Estimated by a model fitted to DFT

When Al on Si's site next to interstitial Ni in 4H-SiC is calculated with surrogate HSE06, the energy lowering upon pairing, Al_Si(-1) + Ni_i(+2) → Al_Si–Ni_i(+1) is 1.36 eV.
When the Ga_i-O_i complex in wurtzite GaN (P63mc) is calculated with estimated HSE06 (remark: shallow levels aren't counted), the +3/+1 charge-state transition energy above the VBM is 1.21 eV.
We ran ML-HSE06 on Lu on Hf's site next to interstitial C in HfO2 (Pca21) and found that its charge-conserving binding energy for Lu_Hf(-1) + C_i(0) → Lu_Hf–C_i(-1) is 0.29 eV.
When Sn replacing a Si atom paired with Sn replacing a Si atom in α-quartz SiO2 (P3221) is calculated with estimated HSE06, the stabilization energy of the pair in Sn_Si(0) + Sn_Si(0) → Sn_Si–Sn_Si(0) is -0.15 eV.